Estimates from a network trained on simulations

[ML-r2SCAN+rVV10] C30H30N8O6 in P-1: E_form = -0.1 eV atom⁻¹
[ML-r²SCAN] Au2Pt2Ru in R-3m: E_form = 0.1 eV atom⁻¹
[ML-r2SCAN with HSE06 band edges] BeCu2Se4Si in I-42m, Ge_Si center, in the growth that favours it most (remark: further charges may be stable): defect formation energy with E_F halfway between the VBM and CBM = 0.3 eV
[ML-r²SCAN] C5Hf2Nb4 in C2/m: E_form = -0.8 eV atom⁻¹
[ML-r2SCAN+U+rVV10] FeO6Ti2 in P42/mnm, (100)-oriented surface: ionisation energy = 7.6 eV
[ML-r2SCAN and r2SCAN+rVV10] Ca2CdMgTe4 in Cm: total (electronic + ionic) dielectric constant = 10
[ML-r²SCAN] Al2Fe3Si3 in P-1, V_Fe⁰ center, Fe-rich: E_form = 1.8 eV
[ML-r2SCAN+rVV10] Al4Br16CdInK2 in P21: effective mass of electrons = 8 m₀
[ML-r2SCAN+rVV10] Ba3Al2Sn6Bi4O19 in I-4: E_form = -2.0 eV atom⁻¹
[ML-r2SCAN+rVV10 with HSE06 band edges] Al2Te5 in C2/m, I on Te's site (remark: further charges may be stable): ε(0/+) − E_v = 1.2 eV
[ML-r²SCAN] Ca4OSb2 in I4/mmm, (001)-oriented surface: ionisation energy = 3.8 eV
[ML-r²SCAN] CuNiO4Pt in Imma, (101)-oriented surface: γ_surf = 1.2 J/m^2
[ML-GW (G₀W₀@r2SCAN)] As11BaBe10Mg5Na in P4/nmm: predicted electronic band gap = 1.5 eV
[ML-HSE06] BiLaSe3 in P21/m, (10-1) surface, from the bulk band edges: ionisation energy = 5.5 eV
[ML-HSE06] Ga3In2Sr3 in Cmcm: predicted electronic band gap = 0.0 eV
[ML-HSE06 on a learned potential's paths] BiS3Sb in P2/m, Bi vacancy migration, ion charge: 3, path: the easiest: migration energy barrier = 1.2 eV
[ML-HSE06 + SOC] GaSb/Al0.1875Ga0.8125As0.75Sb0.25 grown on AlAs0.75Sb0.25(001) (remark: this method failed a lab check): band offset VBM(GaSb) − VBM(Al0.1875Ga0.8125As0.75Sb0.25) = 0.8 eV
[ML-r2SCAN+rVV10] amorphous Ag0.21Se0.79 (remark: a learned potential made the glass): material density = 5.5 g cm⁻³
[ML-r²SCAN] Na2O9Ti4 in P21/m: electronic dielectric constant = 4.0
[ML-r2SCAN+rVV10] As4In2K2Rb2Zn in Pccm: bulk modulus B = 24 GPa
[ML-r2SCAN with HSE06 band edges] ZnLu3ON3 in P1, interstitial H, in the growth that favours it most (remark: further charges may be stable): defect formation energy with E_F halfway between the VBM and CBM = 0.5 eV
[ML-DD-RSH-CAM] Mg2InCr3S8 in R-3m, S vacancy (remark: further charges may be stable): ε(-/0) − E_v = 2.9 eV
[ML-r2SCAN+rVV10] amorphous Zr78N13O9 at 2.511 g/cm³ (remark: a learned potential made the glass): Young's modulus of elasticity = 116 GPa
[an ML model of a dielectric-dependent hybrid + SOC] β-Al0.75In0.5Ga0.75O3/β-(InxGa1−x)2O3 (x = 0.125) grown on β-Ga2O3(010) (remark: this method failed a lab check): band offset CBM(β-In0.25Ga1.75O3) − CBM(β-Al0.75In0.5Ga0.75O3) = -0.2 eV
[ML-r²SCAN] CuCrRuO6 in P-4, at 300 K: lattice thermal conductivity κ_l in the absence of isotopic disorder = 6 W m-1 K-1
[ML-r2SCAN+rVV10] Sr(111) on Y2O3(110) (bixbyite structure) (remark: this method failed a lab check): reversible work per unit area to separate the interface into two free surfaces = 0.9 J/m^2
[ML-r2SCAN with HSE06 band edges] CuGaSTe in Cc, Mg_Ga center (remark: further charges may be stable): ε(0/+) − E_v = 0.0 eV
[ML-r²SCAN] Cu3Ge2Sr in C2/m: E_form = -0.3 eV atom⁻¹
[ML-r2SCAN+rVV10] amorphous zirconium strontium silicon hafnium oxynitride (Sr/(Zr+Sr+Si+Hf) = 0.28, Si/(Zr+Sr+Si+Hf) = 0.19, Hf/(Zr+Sr+Si+Hf) = 0.1, N/(N+O) = 0.32) (remark: a learned potential made the glass): formation energy per atom = -2.8 eV atom⁻¹
[ML-RPBE] Y2CoNi5 in R3m, (0001) surface: RPBE adsorption energy of O = -1.3 eV
[ML-r2SCAN+rVV10 with HSE06 band edges] interface between Ru(0001) and Ta2O5(110) (B-type pentoxide type): electron Schottky barrier = 1.8 eV
[ML-r²SCAN] Gd3ScH16C10O10 in Pm: average linear thermal expansivity at T = 300 K = 13 ppm/°C